Learned estimates of DFT results for materials that may not exist (not calculations).

With ML-r²SCAN, we obtain for the (10-11) surface of SrAg3Au2 (P6/mmm) a surface energy of 0.88 J/m2.

With ML-r²SCAN, we obtain for Li4Fe3GaO8 (R-3m) a predicted band gap of 1.01 eV.

Calculations on β-Al1.25Ga0.75O3/β-Ga2O3 on β-Ga2O3(001) with an ML model of a dielectric-dependent hybrid+SOC (remark: this method failed a lab check) yield a hole barrier from the first layer into the second of -0.18 eV.

With ML-r²SCAN, we obtain for the amorphous SiO2/HfO2 interface modified by an oxide layer of 50 at.% Ba and 50 at.% Pm on a cation basis (remark: a learned potential made the glass; this method failed a lab check; the HfO2 is largely crystalline) a threshold shift of -1.023 V.

With ML-r²SCAN, we obtain for the neutral nickel vacancy in hexagonal Zr-Ni compound ZrNi3 (P6_3/mmc) (in the nickel-rich limit) a defect formation energy of 1.63 eV.

Calculations on orthorhombic AgBiP2Se6 (Fdd2) with ML-r²SCAN yield a hole mass of 1.94 m_e.

With ML-r²SCAN, we obtain for the (0 0 1) surface of orthorhombic Eu-Mg-Ag compound EuMgAg4 (Cmcm) a work function of 3.59 eV.

With ML-r²SCAN, we obtain for the (3 1 2) surface of tetragonal Si2Tl (I4/mcm) a surface energy of 0.39 J/m2.

Calculations on amorphous Co73Ta22Ba5 oxide with ML-r²SCAN+rVV10 (remark: a learned potential made the glass) yield a formation energy of -2.19 eV/atom.

With ML-r²SCAN+U, we obtain for rhombohedral SrMn(SO4)2 (R-3) (T = 300 K) an isotopically pure lattice thermal conductivity of 1.63 W/(m K).

With ML-r²SCAN+rVV10, we obtain for glassy phosphorus-selenium (24 at.% P and 76 at.% Se) (remark: a learned potential made the glass) a density of 3.86 g/cm³.

With ML-r²SCAN, we obtain for amorphous Ti43Hf30Si27 oxide (remark: a learned potential made the glass) a static dielectric constant of 15.0.